Machine-learning estimates, not calculations

estimated hybrid DFT (HSE06) predicts that K on Al's site next to interstitial Al in wurtzite AlN (P63mc) has a binding energy (positive if they attract) (between neutral defects) of 8.42 eV. estimated hybrid DFT (HSE06) gives a defect pair of a Ge dopant on a W site and a Nb dopant on a W site in 2H-tungsten diselenide a binding energy (positive if they attract) (between neutral defects) of -0.02 eV. surrogate hybrid DFT (HSE06) predicts that Sn on Hf's site next to interstitial C in monoclinic HfO2 (P21/c) has a binding energy (positive if they attract) (Fermi level at the conduction band's bottom) of -0.62 eV. ML-hybrid DFT (HSE06) gives a defect pair of an As dopant on a S site and a B dopant on a Zn site in sphalerite (zinc sulfide) a binding energy (positive if they attract) (As_S(-1) + B_Zn(+1) → As_S–B_Zn(0)) of 1.14 eV. ML-hybrid DFT (HSE06) gives a defect pair of an Ag dopant on a Si site and an As dopant on a Si site in α-quartz silica (P3221) a binding energy (positive if they attract) (Ag_Si(-1) + As_Si(+1) → Ag_Si–As_Si(0)) of 1.67 eV. ML-estimated hybrid DFT (HSE06) predicts that a defect pair of a Pt dopant on a Ge site and Be in an interstitial position in zinc-blende SiGe (alloy with ordered site occupancy) has a binding energy (positive if they attract) (Pt_Ge(0) + Be_i(0) → Pt_Ge–Be_i(0)) of 1.13 eV. estimated DFT (r2SCAN) predicts that C migration by the vacancy mechanism in Ta (Im-3m) (bcc, on Ta's site, paired with a vacancy of Ta) has a migration barrier of 1.6 eV. ML-hybrid DFT (HSE06) predicts that Zn on Zr's site next to interstitial Zr in HfZrO4 (Pc) (an ordered alloy) (remark: shallow levels aren't counted) has a transition level above valence band (0/-2) of 4.69 eV. ML-predicted hybrid DFT (HSE06) predicts that a defect pair of a S dopant on an As site and Be in an interstitial position in zinc-blende gallium arsenide has a binding energy (positive if they attract) (Fermi level at the valence band's top) of -0.9 eV. ML-estimated hybrid DFT (HSE06) gives a defect pair of a C dopant on a N site and a Na dopant on a Ga site in wurtzite gallium nitride (P63mc) (remark: shallow levels aren't counted) a transition level above valence band (+4/+3) of 0.33 eV. ML-estimated DFT (r2SCAN) gives Ta hopping between interstitial positions in zinc-blende aluminum arsenide (F-43m) (1+ charge state) a migration barrier of 1.82 eV. ML-estimated hybrid DFT (HSE06) predicts that Ta hopping between interstitial positions in 3C-silicon carbide (F-43m) (3+ charge state) has a migration barrier of 2.05 eV. ML-predicted hybrid DFT (HSE06) predicts that a defect pair of a Mg dopant on a Si site and a Zn dopant on a Si site in zircon-type hafnium silicate has a binding energy (positive if they attract) (Mg_Si(-2) + Zn_Si(-1) → Mg_Si–Zn_Si(-3)) of -0.24 eV. ML-estimated hybrid DFT (HSE06) predicts that a defect pair of a Ti dopant on a Be site and an O-site vacancy in α-beryllium oxide has a binding energy (positive if they attract) (between neutral defects) of 2.03 eV. estimated hybrid DFT (HSE06) gives a defect pair of a Ti dopant on a Zr site and a Ti dopant on a Zr site in monoclinic zirconia (P21/c) (remark: shallow levels aren't counted) a transition level above valence band (+2/+1) of 0.25 eV. ML-estimated hybrid DFT (HSE06) gives a defect pair of a Ti dopant on a Si site and a Si-site vacancy in orthorhombic disilicon dinitride oxide (Si2N2O) (Cmc21) (remark: shallow levels aren't counted) a transition level above valence band (0/-1) of 2.57 eV. ML-hybrid DFT (HSE06) predicts that Ca on Sc's site next to Ti on Sc's site in cubic Sc2O3 (Ia-3) has a binding energy (positive if they attract) (Ca_Sc(0) + Ti_Sc(+1) → Ca_Sc–Ti_Sc(+1)) of 0.23 eV. surrogate hybrid DFT (HSE06) gives a defect pair of a Hf dopant on a Ga site and a Te dopant on an O site in beta-gallium oxide (C2/m) (remark: shallow levels aren't counted) a transition level above valence band (+5/+3) of 0.62 eV. ML-estimated DFT (r2SCAN) predicts that Mn hopping between interstitial positions in zinc-blende cadmium telluride (F-43m) (2+ charge state) has a migration barrier of 0.5 eV. ML-predicted hybrid DFT (HSE06) predicts that a defect pair of a B dopant on a Ce site and a F dopant on an O site in fluorite ceria has a binding energy (positive if they attract) (B_Ce(-2) + F_O(+1) → B_Ce–F_O(-1)) of 0.68 eV. ML-estimated hybrid DFT (HSE06) predicts that Al on Zn's site next to N on O's site in wurtzite ZnO (P63mc) has a binding energy (positive if they attract) (Fermi level at the valence band's top) of -1.44 eV. ML-predicted hybrid DFT (HSE06) predicts that a defect pair of substitutional Lu and substitutional Mg in cubic carbon (C) (Fd-3m) (remark: shallow levels aren't counted) has a transition level above valence band (+2/+1) of 0.2 eV. estimated hybrid DFT (HSE06) gives a defect pair of a Re dopant on a B site and a S dopant on a N site in cubic boron nitride (BN) (F-43m) a binding energy (positive if they attract) (Re_B(+1) + S_N(+1) → Re_B–S_N(+2)) of -0.93 eV. surrogate hybrid DFT (HSE06) predicts that Sn on Zn's site next to interstitial vanadium (V, which isn't a vacancy) in ZnTe (F-43m) has a binding energy (positive if they attract) (between neutral defects) of 0.43 eV.